Surrogate-model predictions

crystal & method & remark & work of separation [J/m^2] \\
\hline
P4/nmm PbBrF(001) on I41/amd BaCu2O2(001) & estimated r2SCAN+rVV10 & - & 0.48 \\
InSe(0001) (P-6m2) with a Cu$_2$SnTe$_3$(010) (Imm2) overlayer & estimated r2SCAN+rVV10 & this method failed a lab check: work of separation & 0.21 \\
NbP(101) (I4$_1$md) with a Cu$_6$Sn$_5$(001) (C2/c) overlayer & estimated r2SCAN+rVV10 & - & 2.5 \\
SrAg$_5$(0001) (P6/mmm) with a TaN(10-10) (P-62m) overlayer & estimated r2SCAN+rVV10 & - & 3.1 \\
Pbcn FeAl3Si2(100) on P42/mnm MgF2(100) & estimated r2SCAN+rVV10 & this method failed a lab check: work of separation & 0.64 \\
P4132 Nb3Al2C(110) on Fm-3m Ni(110) & estimated r2SCAN+rVV10 & - & 4.53 \\
TaMoN(001) (P4/nmm) with a NdGa$_2$(10-11) (P6/mmm) overlayer & estimated r2SCAN+rVV10 & - & 1.67 \\
Ru$_4$Si$_3$(001) (Pnma) with an Au(111) (Fm-3m) overlayer & estimated r2SCAN+rVV10 & - & 2.91 \\
Pnma SrCaGe(001) on Pnma TlAgTe(100) & estimated r2SCAN+rVV10 & - & 1.36 \\
Nb$_5$B$_6$(010) (Cmmm) with an YCu$_5$(10-10) (P6/mmm) overlayer & estimated r2SCAN+rVV10 & - & 3.84 \\
I4/mcm W5Si3(100) on P-31m CdAs2O6(10-10) & estimated r2SCAN+rVV10 & this method failed a lab check: work of separation & 2.99 \\
GaN(11−20) (wurtzite type)/Rh(111) interface & estimated r2SCAN+rVV10 & this method failed its lab check & 2.43 \\
BaCO$_3$(001) (Pnma) with a CoSn$_2$(110) (I4/mcm) overlayer & estimated r2SCAN+rVV10 & this method failed a lab check: work of separation & 0.43 \\
I4/mmm TiAl3(101) on C2/m GaTe(20-1) & estimated r2SCAN+rVV10 & this method failed a lab check: work of separation & 0.76 \\
RbIO$_3$(11-20) (R3m) with a TmNiSb(110) (F-43m) overlayer & estimated r2SCAN+rVV10 & - & 2.27 \\
RuAl(100) (Pm-3m) with a FeNi(001) (P4/mmm) overlayer & estimated r2SCAN+rVV10 & - & 5.27 \\
BaMg$_2$As$_2$(0001) (P-3m1) with a Sn(110) (I4$_1$/amd) overlayer & estimated r2SCAN+rVV10 & this method failed a lab check: work of separation & 0.69 \\
Na$_4$OI$_2$(001) (I4/mmm) with a MgAl$_2$C$_2$(10-11) (P-3m1) overlayer & estimated r2SCAN+rVV10 & - & 0.24 \\
ThOTe(001) (P4/nmm) with a TiRe(100) (Pm-3m) overlayer & estimated r2SCAN+rVV10 & this method failed a lab check: work of separation & 1.56 \\
SiO$_2$(100) (P4$_1$2$_1$2) with a ZrRh$_3$(110) (Pm-3m) overlayer & estimated r2SCAN+rVV10 & this method failed a lab check: work of separation & 2.81 \\
P-3m1 Nd2O2Se(0001) on I4/mmm Ca4As2O(101) & estimated r2SCAN+rVV10 & - & 0.83 \\
Pt$_2$Te$_3$(0001) (R-3m) with a ScNi$_2$(111) (Fd-3m) overlayer & estimated r2SCAN+rVV10 & - & 1.96 \\
Pm-3m PrHg(111) on Pm-3m SrHg(111) & estimated r2SCAN+rVV10 & - & 2.01 \\
LaTaO$_4$(001) (P2$_1$/c) with a ThN(100) (Fm-3m) overlayer & estimated r2SCAN+rVV10 & this method failed a lab check: work of separation & 1.59 \\